Task: estimate the ML model of a dielectric-dependent hybrid + SOC result for the β-(AlxGa1−x)2O3 (x = 0.125)/β-Al0.25In0.5Ga1.25O3 heterojunction on a (−201) β-Al1.25In0.25Ga0.5O3 substrate (remark: this method failed a lab check).
Answer: Ev(β-Al0.25Ga1.75O3) - Ev(β-Al0.25In0.5Ga1.25O3) -0.44 eV

Q: What does an ML model of a dielectric-dependent hybrid + SOC give for the PbTiO3/BaSnxTi1−xO3 (x = 0.25) heterojunction on a (001) NdScO3 substrate (remark: this method failed a lab check)?
A: The Ev(PbTiO3) - Ev(BaSn0.25Ti0.75O3) is 1.15 eV.

Q: What does an ML model of a dielectric-dependent hybrid + SOC give for the YScO3/KxNa1−xNbO3 (x = 0.5) heterojunction on a (001) SrTiO3 substrate (remark: this method failed a lab check)?
A: The Ev(YScO3) - Ev(K0.5Na0.5NbO3) is -0.07 eV.

Q: What does an ML model of a dielectric-dependent hybrid + SOC give for the Ba0.5Ca0.5Hf0.25Ti0.75O3/PbZrxGe1−xO3 (x = 0.25) heterojunction on a (001) BaSn0.5Ge0.5O3 substrate (remark: this method failed a lab check)?
A: The Ev(Ba0.5Ca0.5Hf0.25Ti0.75O3) - Ev(PbZr0.25Ge0.75O3) is -0.81 eV.

Q: What does an ML model of a dielectric-dependent hybrid + SOC give for the BaHfxTi1−xO3 (x = 0.25)/PbHfO3 heterojunction on a (001) La0.5Bi0.5Al0.5Sc0.5O3 substrate (remark: this method failed a lab check)?
A: The Ev(BaHf0.25Ti0.75O3) - Ev(PbHfO3) is -0.89 eV.

Q: What does an ML model of a dielectric-dependent hybrid + SOC give for the La0.5Y0.5Al0.75Sc0.25O3/SrSnO3 heterojunction on a (001) NaNbO3 substrate (remark: this method failed a lab check)?
A: The Ev(La0.5Y0.5Al0.75Sc0.25O3) - Ev(SrSnO3) is 0.65 eV.

Q: What does an ML model of a dielectric-dependent hybrid + SOC give for the β-Al1.25In0.25Ga0.5O3/β-AlxIn1−xGaO3 (x = 0.75) heterojunction on a (001) β-Ga2O3 substrate (remark: this method failed a lab check)?
A: The Ev(β-Al1.25In0.25Ga0.5O3) - Ev(β-Al0.75In0.25GaO3) is -0.18 eV.

Q: What does an ML model of a dielectric-dependent hybrid + SOC give for the β-(AlxGa1−x)2O3 (x = 0.125)/β-Ga2O3 heterojunction on a (010) β-Al0.25In0.25Ga1.5O3 substrate (remark: this method failed a lab check)?
A: The Ev(β-Al0.25Ga1.75O3) - Ev(β-Ga2O3) is 0.03 eV.

Task: estimate the ML model of a dielectric-dependent hybrid + SOC result for the BiScxIn1−xO3 (x = 0.5)/SrTiO3 heterojunction on a (001) SrTiO3 substrate (remark: this method failed a lab check).
Answer: Ev(BiSc0.5In0.5O3) - Ev(SrTiO3) 0.69 eV

Task: estimate the ML model of a dielectric-dependent hybrid + SOC result for the PbTiO3/YScO3 heterojunction on a (001) SrTiO3 substrate (remark: this method failed a lab check).
Answer: Ev(PbTiO3) - Ev(YScO3) 1.16 eV

Task: estimate the ML model of a dielectric-dependent hybrid + SOC result for the β-AlInO3/β-(AlxGa1−x)2O3 (x = 0.625) heterojunction on a (001) β-In0.25Ga1.75O3 substrate (remark: this method failed a lab check).
Answer: Ev(β-AlInO3) - Ev(β-Al1.25Ga0.75O3) 0.25 eV

Task: estimate the ML model of a dielectric-dependent hybrid + SOC result for the SrZrO3/LaAlxSc1−xO3 (x = 0.5) heterojunction on a (001) NaTaO3 substrate (remark: this method failed a lab check).
Answer: Ev(SrZrO3) - Ev(LaAl0.5Sc0.5O3) -0.39 eV

Q: What does an ML model of a dielectric-dependent hybrid + SOC give for the β-(AlxGa1−x)2O3 (x = 0.625)/β-Al0.75In0.5Ga0.75O3 heterojunction on a (−201) β-Al0.75Ga1.25O3 substrate (remark: this method failed a lab check)?
A: The Ev(β-Al1.25Ga0.75O3) - Ev(β-Al0.75In0.5Ga0.75O3) is -0.66 eV.

Q: What does an ML model of a dielectric-dependent hybrid + SOC give for the β-(AlxGa1−x)2O3 (x = 0.75)/β-Al0.25In0.25Ga1.5O3 heterojunction on a (001) β-Al0.5In0.25Ga1.25O3 substrate (remark: this method failed a lab check)?
A: The Ev(β-Al1.5Ga0.5O3) - Ev(β-Al0.25In0.25Ga1.5O3) is -0.27 eV.

Task: estimate the ML model of a dielectric-dependent hybrid + SOC result for the SrZrO3/PbSnO3 heterojunction on a (001) BaSnO3 substrate (remark: this method failed a lab check).
Answer: Ev(SrZrO3) - Ev(PbSnO3) -0.94 eV

Task: estimate the ML model of a dielectric-dependent hybrid + SOC result for the β-AlGaO3/β-AlxIn1−xGaO3 (x = 0.75) heterojunction on a (010) β-Al1.5In0.25Ga0.25O3 substrate (remark: this method failed a lab check).
Answer: Ev(β-AlGaO3) - Ev(β-Al0.75In0.25GaO3) -0.05 eV